{"compound": "Mn10V4Cr3Co5W2", "space_group": "P42/mnm", "method": "ML-r2SCAN", "volume per atom [A^3/atom]": 12.6}
{"compound": "KAu(SO4)2", "space_group": "P21/c", "method": "ML-r2SCAN", "volume per atom [A^3/atom]": 14.9}
{"compound": "Mo6AgC", "space_group": "Amm2", "method": "ML-PBEsol", "volume per atom [A^3/atom]": 14.3}
{"compound": "Y6OsGe", "space_group": "Pm", "method": "ML-r2SCAN", "volume per atom [A^3/atom]": 27.6}
{"compound": "CuIn2AsO6", "space_group": "R3", "method": "ML-r2SCAN", "volume per atom [A^3/atom]": 11.6}
{"compound": "Zn2PbGeSe4", "space_group": "Cc", "method": "ML-r²SCAN+rVV10", "volume per atom [A^3/atom]": 25.4}
{"compound": "VMnCoIn", "space_group": "P-43m", "method": "ML-r2SCAN", "volume per atom [A^3/atom]": 14.7}
{"compound": "Hf4SiAsAu2", "space_group": "C2/m", "method": "ML-r2SCAN", "volume per atom [A^3/atom]": 19.1}